{"compound": "TiNi₃ contact to ZnS(001)", "method": "ML-r2SCAN meta-GGA", "interfacial energy per unit area (γ_int) [J/m²]": 1.03}
{"compound": "FeAs contact to ZnTe(001)", "method": "ML-r2SCAN meta-GGA", "interfacial energy per unit area (γ_int) [J/m²]": 1.30}
{"compound": "YSe contact to c-BN(001)", "method": "ML-r2SCAN meta-GGA", "interfacial energy per unit area (γ_int) [J/m²]": 3.09}
{"compound": "LaGe contact to InAlAs₂(001)", "method": "ML-r2SCAN meta-GGA", "interfacial energy per unit area (γ_int) [J/m²]": -0.55}
{"compound": "PdMg3 on c-BN(110)", "method": "ML-r2SCAN meta-GGA", "interfacial energy per unit area (γ_int) [J/m²]": 3.35}
{"compound": "PdGe contact to c-BN(110)", "method": "ML-r2SCAN meta-GGA", "interfacial energy per unit area (γ_int) [J/m²]": 3.90}
{"compound": "NbRh₃ contact to GaSb(100)", "method": "ML-r2SCAN meta-GGA", "interfacial energy per unit area (γ_int) [J/m²]": 0.51}
{"compound": "YIr₂ contact to InAs(110)", "method": "ML-r2SCAN meta-GGA", "interfacial energy per unit area (γ_int) [J/m²]": 0.43}
{"compound": "TiRu contact to c-BN(110)", "method": "ML-r2SCAN meta-GGA", "interfacial energy per unit area (γ_int) [J/m²]": 3.43}
{"compound": "MoAl₅ contact to GaN(101̄0)", "method": "ML-r2SCAN meta-GGA", "interfacial energy per unit area (γ_int) [J/m²]": 0.53}
{"compound": "IrGe on Ge(111)", "method": "ML-r2SCAN meta-GGA", "interfacial energy per unit area (γ_int) [J/m²]": 0.69}
{"compound": "TaSi2 on Ga2AsSb(110)", "method": "ML-r2SCAN meta-GGA", "interfacial energy per unit area (γ_int) [J/m²]": 1.48}
{"compound": "Sc₅Si₃ contact to Si(100)", "method": "ML-r2SCAN meta-GGA", "interfacial energy per unit area (γ_int) [J/m²]": 0.85}
{"compound": "FeB₄ contact to InP(110)", "method": "ML-r2SCAN meta-GGA", "interfacial energy per unit area (γ_int) [J/m²]": 1.75}
{"compound": "HfIr3 on F-terminated diamond(110)", "method": "ML-r2SCAN meta-GGA", "interfacial energy per unit area (γ_int) [J/m²]": -2.58}
{"compound": "ScH₂ contact to AlSb(110)", "method": "ML-r2SCAN meta-GGA", "interfacial energy per unit area (γ_int) [J/m²]": 0.71}